Ba2SrFe6Co3Si6 in No. 191; ML-r2SCAN; reflectance (450 nm): 43.4 %